Output of a DFT surrogate for materials that may not exist (not simulated directly).

According to ML-r²SCAN, the (01-12) surface plane of rhombohedral Al2AuCr (space group R3m) has a work function of 4.44 eV.

At the ML-r²SCAN level, the (0001) surface plane of trigonal Au2GaMn (space group P-31m) shows a work function of 4.51 eV.

According to ML-r²SCAN, the (0001) surface plane of rhombohedral N2Ti2Zr (space group R-3m) has a work function of 4.64 eV.

According to ML-r²SCAN, the (001) surface plane of tetragonal B2C2Tb (space group P4/mbm) has a work function of 3.24 eV.